Machine-learning estimates, not calculations

We ran ML-predicted HSE06 on the Co_i-H_i pair in wurtzite GaN (P63mc) (remark: shallow levels aren't counted) and found that its transition level above valence band (+2/0) is 2.25 eV.
We ran surrogate HSE06 on the B_Hf-P_Si pair in hafnon (HfSiO4) (remark: shallow levels aren't counted) and found that its ε(+2/+1) above the valence band maximum is 0.22 eV.
When Li on Hf's site next to interstitial Fe in monoclinic HfO2 (P21/c) is calculated with surrogate HSE06 (remark: shallow levels aren't counted), the transition level above valence band (+2/+1) is 0.92 eV.
When arsenic on the nitrogen site beside aluminum replacing a boron atom in h-BN is calculated with ML-HSE06 (remark: shallow levels aren't counted), the thermodynamic charge transition level (-1/-2) from the valence band is 4.76 eV.
When the In_Ga-H_i complex in zinc-blende GaP is calculated with ML-estimated HSE06 (remark: shallow levels aren't counted), the ε(+1/-1) − E_V is 1.29 eV.
We ran ML-HSE on Te on C's site next to interstitial vanadium (V, which isn't a vacancy) in C (Fd-3m) (remark: shallow levels aren't counted) and found that its transition level above valence band (0/-1) is 4.73 eV.
When C on N's site next to Li on Si's site in beta-Si3N4 is calculated with estimated HSE06 (remark: shallow levels aren't counted), the transition level above valence band (+1/0) is 1.42 eV.
We ran surrogate HSE06 on the Mo_In-Si_In complex in bixbyite In2O3 (Ia-3) (remark: shallow levels aren't counted) and found that its thermodynamic +4/+3 level above the valence band is 1.52 eV.
When an interstitial Li atom directly beside a vacant As site in zinc-blende GaAs is calculated with estimated HSE06 (remark: shallow levels aren't counted), the E(+2/0) − E_VBM is 0.52 eV.
We ran estimated HSE06 on Zn on Si's site next to interstitial F in 4H-SiC (P63mc) (remark: shallow levels aren't counted) and found that its transition level above valence band (+1/0) is 0.11 eV.
We ran ML-predicted HSE06 on the nearest-neighbour pair of a vacancy left by a missing Se atom and Fe on the W sublattice in 2H-WSe2 (P63/mmc) (remark: shallow levels aren't counted) and found that its transition level above valence band (0/-1) is 0.95 eV.
When Fe on the Al sublattice adjacent to the Cr_i defect in alpha-Al2O3 (R-3c) is calculated with ML-estimated HSE06 (remark: shallow levels aren't counted), the thermodynamic +1/0 level above the valence band is 4.1 eV.
We ran ML-predicted HSE06 on As on La's site next to Sn on La's site in hexagonal La2O3 (remark: shallow levels aren't counted) and found that its -5/-7 level relative to the VBM is 5.29 eV.
When As at a site normally held by N paired with the Sn_Al substitutional defect at nearest-neighbour distance in wurtzite AlN (P63mc) is calculated with ML-predicted HSE06 (remark: shallow levels aren't counted), the position of the +4/+3 level above the VBM is 0.04 eV.
We ran estimated HSE06 on Zn at a Ge site beside substitutional Sn on the Ge sublattice in germanium (remark: shallow levels aren't counted) and found that its ε(-1/-2) referenced to the valence band edge is 0.18 eV.
When Zr at a site normally held by Ga in the first coordination shell of the Cl_i defect in β-Ga2O3 (C2/m) is calculated with ML-HSE06 (remark: shallow levels aren't counted), the transition level above valence band (+2/+1) is 2.29 eV.
We ran surrogate hybrid DFT (HSE06) on a defect pair of the vanadium interstitial and the sodium interstitial in rutile germanium dioxide (P4_2/mnm) (remark: shallow levels aren't counted) and found that its (+3/+4) transition level above the valence band is 1.59 eV.
We ran estimated HSE06 on the nearest-neighbour configuration of Sr occupying one Be site and C occupying one O site in wurtzite BeO (P63mc) (remark: shallow levels aren't counted) and found that its ε(-1/-2) referenced to the valence band edge is 5.14 eV.
When the V_Si-Co_i complex in SiGe, ordered as zinc blende (the real alloy is random) is calculated with ML-predicted HSE06 (remark: shallow levels aren't counted), the transition level above valence band (0/-1) is 0.43 eV.
When an extra, interstitial H atom beside C in place of one O atom in rock-salt MgO is calculated with ML-estimated HSE06 (remark: shallow levels aren't counted), the 0/-1 level, VBM-referenced is 3.22 eV.
When tungsten substituting for zirconium beside fluorine substituting for oxygen in monoclinic ZrO2 is calculated with ML-predicted HSE06 (remark: shallow levels aren't counted), the +2/+1 level relative to the VBM is 3.28 eV.
We ran estimated HSE06 on a nearest-neighbor pair of an Y atom occupying a Hf site and substitutional N on the O sublattice in HfZrO4 (Pc) (an ordered alloy) (remark: shallow levels aren't counted) and found that its transition level for +2/+1 relative to the VBM is 1.85 eV.
We ran ML-predicted HSE06 on a complex of a C_O substitution and Cl at an O site in rutile SnO2 (P42/mnm) (remark: shallow levels aren't counted) and found that its transition level above valence band (+5/+3) is 1.14 eV.
We ran ML-HSE06 on In substituting for Al with Hf substituting for Al as its nearest neighbour in rhombohedral perovskite LaAlO3 (remark: shallow levels aren't counted) and found that its transition level above valence band (+2/+1) is 0.07 eV.